## Ba5Sb4 (Cmce), W-on-Sb substitution
ML-DD-RSH-CAM results
remark: further charges may be stable
ε(0/1-) − Ev: 0.68 eV

## HfO2 (P21/c), Zr-on-Hf substitution
ML-r²SCAN with HSE06 band edges results
remark: further charges may be stable
ε(0/1-) − Ev: 5.54 eV

## AgGeInTe4 (I-4), Al-on-Ge substitution
ML-HSE06 results
remark: further charges may be stable
ε(0/1-) − Ev: 0.01 eV

## F3Y (Pnma), Mg-on-Y substitution
ML-r²SCAN with HSE06 band edges results
remark: further charges may be stable
ε(0/1-) − Ev: 2.64 eV

## AgCuInGaTe4 (I-4), Ag vacancy
ML-r²SCAN+rVV10 with HSE06 band edges results
remark: further charges may be stable
ε(0/1-) − Ev: 0.03 eV

## Ra2PtH6 (Cmce), Ra vacancy
ML-r²SCAN with HSE06 band edges results
remark: further charges may be stable
ε(0/1-) − Ev: 0.90 eV

## CuGeInSe4 (I-4), Mg-on-In substitution
ML-r²SCAN+rVV10 with HSE06 band edges results
remark: further charges may be stable
ε(0/1-) − Ev: 0.07 eV

## GeSe2 (P21/c), Mn on Ge's site
ML-r²SCAN+rVV10 with HSE06 band edges results
remark: further charges may be stable
ε(0/1-) − Ev: 1.17 eV

## Ac4O12Ti3 (R-3), Ti-on-Ac antisite defect
ML-r²SCAN with HSE06 band edges results
remark: further charges may be stable
ε(0/1-) − Ev: 4.36 eV

## BiO64W16Zr7 (R3), Nb-on-W substitution
ML-HSE06 results
remark: further charges may be stable
ε(0/1-) − Ev: 0.83 eV

## CaCdPb2Se4 (P2/m), In on Ca's site
ML-HSE06 results
remark: further charges may be stable
ε(0/1-) − Ev: 0.49 eV

## AuBaH3Na (P63/mmc), H vacancy
ML-r²SCAN with HSE06 band edges results
remark: further charges may be stable
ε(0/1-) − Ev: 1.63 eV